Output of a DFT surrogate (not calculations)

ML-r²SCAN+rVV10 run on Na₂Mo·2H₂O(111) surface in Cmmm finished: surface energy per unit area = 0.39 J/m²
ML-r²SCAN+D3 run on amorphous germanium-silicon-arsenic-selenium (36 at.% Ge, 14 at.% Si, 7 at.% As and 43 at.% Se) (remark: a learned potential made the glass) finished: formation energy = -0.11 eV atom⁻¹
ML-r²SCAN+rVV10 run on LiAlGe(110) on a FeRh(110) substrate, coincidence cell 2 (remark: this method failed a lab check) finished: work of separation per unit area = 2.91 J/m²
ML-r²SCAN+rVV10 with HSE06 band edges run on Co(0001) on YOF(0001) (rhombohedral oxyfluoride structure) finished: electron barrier height = 3.08 eV